Calculated results with some random noise added

Within approximate HSE06, O on N's site next to O on N's site in wurtzite AlN is found to have a ε(+2/0) − E_V of 3.94 eV.

A single N atom replacing O next to one N atom in place of a host O atom in θ-Al2O3 was studied in approximate HSE06, where its position of the +3/+2 level above the VBM equals 1.31 eV.

Within approximate HSE06, Lu at a site normally held by Hf and Al substituting for Hf on neighbouring sites in monoclinic HfO2 [P21/c] (remark: the host may rearrange around Al_Hf–Lu_Hf(+1); a lower state of Al_Hf–Lu_Hf(+1) may be missing; the host may rearrange around Al_Hf–Lu_Hf(0)) is found to have a ε(+1/0) above the valence band maximum of 0.37 eV.

Within approximate HSE06, Mn on Ga's site next to interstitial Li in wurtzite GaN is found to have a thermodynamic charge transition level (+1/0) from the valence band of 1.24 eV.

Within approximate HSE06, a nitrogen atom at an interstitial site in 4H-SiC (remark: N_i can rearrange into a lower defect) is found to have an energy of the +2/+1 transition above the valence band top of 0.45 eV.

Within approximate HSE06, a nearest-neighbor pair of P substituting for Si and La on the Zr site in ZrSiO4 [I41/amd] is found to have a (+1/0) level measured from the valence band maximum of 0.57 eV.

A vacancy of Si next to interstitial H in β-Si3N4 [P63/m] was studied in approximate HSE06 (remark: the host may rearrange around v_Si–H_i(+1); the host may rearrange around v_Si–H_i(0)), where its E(+1/0) − E_VBM equals -0.38 eV.

C on N's site next to N on O's site in orthorhombic Si2N2O was studied in approximate HSE06, where its +1/0 charge-state transition energy above the VBM equals 0.87 eV.

Within approximate HSE06, Ti substituting for Ga beside Ge at a Ga site in monoclinic Ga2O3 is found to have a thermodynamic charge transition level (+2/+1) from the valence band of 3.67 eV.

Interstitial K with S occupying one O site as its nearest neighbour in alpha-quartz SiO2 was studied in approximate HSE06 (remark: S_O–K_i(+2) is lower with its parts further apart; S_O–K_i(+1) is lower with its parts further apart), where its +2/+1 charge-state transition energy above the VBM equals 0.99 eV.

A hydrogen atom at an interstitial site in monoclinic ZrO2 was studied in approximate HSE06, where its thermodynamic +1/-1 level above the valence band equals 4.56 eV.

Within approximate HSE06, W occupying one Hf site with La at a site normally held by Zr as its nearest neighbour in Hf0.5Zr0.5O2 in hafnia's polar orthorhombic form, with Hf and Zr in alternate (001) planes is found to have a +2/+1 thermodynamic level (from VBM) of 0.1 eV.

Oxygen substituting for carbon in diamond was studied in approximate HSE06, where its -1/-2 level relative to the VBM equals 5.49 eV.

Within approximate HSE06, Al at a Si site beside an Al atom occupying a Si site in hafnon, HfSiO4 (remark: the host may rearrange around Al_Si–Al_Si(+2); the host may rearrange around Al_Si–Al_Si(+1)) is found to have a +2/+1 level relative to the VBM of 0.2 eV.

Within approximate HSE06, a vacant Cu site paired with a missing Cu atom in Cu2O [Pn-3m] (remark: the host may rearrange around v_Cu–v_Cu(-1)) is found to have a transition level above valence band (0/-1) of -0.18 eV.

The Ge_Y-O_i complex in bixbyite Y2O3 was studied in approximate HSE06, where its transition level above valence band (+2/+1) equals 0.61 eV.